compound, functional, remark, work of separation W_sep [J/m²]
cubic LaPt2(111) grown on monoclinic SrGa4O7(100), ML-r2SCAN+rVV10, this method failed a lab check, 3.26
cubic HfC(100) grown on trigonal MgI2(0001), ML-r2SCAN+rVV10, this method failed a lab check, 0.34
rhombohedral CdCN2(01-12) grown on hexagonal CdSe(10-10), ML-r2SCAN+rVV10, this method failed a lab check, 0.45
tetragonal BaSrTi2O6(100) [perovskite (110)] grown on SiO2(001) [P43212], ML-r2SCAN+rVV10, this method failed a lab check, 2.62
R-3m SrNiF6(11-20) on Pnma MgB4(001), ML-r2SCAN+rVV10, this method failed a lab check, 3.95
"I41/amd Sn(100) on Pnma YCuS2(001), fit 3", ML-r2SCAN+rVV10, this method failed a lab check, 0.48
tetragonal Mo5Ge3(101) grown on cubic Si(110), ML-r2SCAN+rVV10, this method failed a lab check, 3.14
cubic GaP(110) grown on tetragonal BaTiO3(210), ML-r2SCAN+rVV10, this method failed a lab check, 1.17
trigonal SrMg2Sb2(0001) grown on cubic RuTe2(110), ML-r2SCAN+rVV10, this method failed a lab check, 0.97
tetragonal ScPO4(110) grown on rhombohedral LaCuO2(01-12), ML-r2SCAN+rVV10, this method failed a lab check, 0.90
monoclinic Ni3Sn4(100) grown on Cd2SnO4(001) [Imma] [spinel (100)], ML-r2SCAN+rVV10, this method failed a lab check, 1.88
cubic ScPt3(110) grown on rhombohedral BiFeO3(11-20), ML-r2SCAN+rVV10, this method failed a lab check, 2.73